Approximate values: calculated results with some random noise added.

If approximate HSE is used for a lanthanum-site vacancy next to a magnesium-for-aluminum substitution in rhombohedral LaAlO$_{3}$ (remark: the host may rearrange around Mg_Al–v_La(0)), the resulting pairing energy for neutral pair from neutral constituents (positive if bound) is 1.3 eV.
The predicted pairing energy for C$_{\mathrm{O}}^{0}$ + H$_{\mathrm{i}}^{+}$ -> (C$_{\mathrm{O}}$–H$_{\mathrm{i}}$)$^{+}$ (positive if bound) for an interstitial hydrogen atom next to a carbon-for-oxygen substitution in corundum (Al$_{2}$O$_{3}$), using approximate PBE0, is about 1.57 eV.
System: migration of the hydrogen interstitial in bulk 2H-MoS$_{2}$ (singly negative); functional: approximate HSE; migration barrier in the (0 0 1) plane: 0.07 eV.
Method: approximate HSE; property: pairing energy for neutral pair from neutral constituents (positive if bound); structure: La on Hf's site next to Si on Hf's site in monoclinic HfO2 (P21/c); value: 1.02 eV.
As for diffusion of the O$_{\mathrm{F}}$-V$_{\mathrm{F}}$ complex in orthorhombic YF$_{3}$ (net charge 0), the 3D migration barrier with approximate r²SCAN comes out at about 0.39 eV.
The approximate r²SCAN+rVV10 with HSE06 band edges number for the E$_{v}$(Ag$_{5}$SbS$_{4}$) - E$_{v}$(Bi$_{2}$Te$_{3}$) of rhombohedral Bi$_{2}$Te$_{3}$ (0001) covered by orthorhombic Ag$_{5}$SbS$_{4}$ (010) is about -0.4 eV.
The table lists the approximate r²SCAN E$_{v}$(Ge) - E$_{v}$(Si) for the Ge-on-Si(111) heterointerface as about 0.6 eV.
Property: Φ$_{Bp}$; system: a delafossite PtCoO$_{2}$ (0001)/tetragonal LaCuOS (001) stack (remark: this method failed a lab check: a barrier's change between two metals on one substrate); approximate r²SCAN+rVV10 with HSE06 band edges value: 1.02 eV.
Based on approximate HSE, the metastable (+/0) thermodynamic transition level above the valence band edge for C on O's site in beta-Ga2O3 (C2/m) is estimated at about 1.56 eV.
Based on approximate r²SCAN with hybrid band edges, the E$_{c}$(AlTaO$_{4}$) - E$_{c}$(InP) for InP with an amorphous AlTaO$_{4}$ overlayer (remark: a learned potential made the glass; this method failed its lab check) is estimated at about 2.6 eV.
As for C on O's site next to La on Hf's site in monoclinic HfO2 (P21/c) (remark: the host may rearrange around C_O–La_Hf(+5); C_O–La_Hf(+5) may not be converged), the metastable (5+/4+) thermodynamic transition level above the valence band edge with approximate r²SCAN comes out at 2.10 eV.
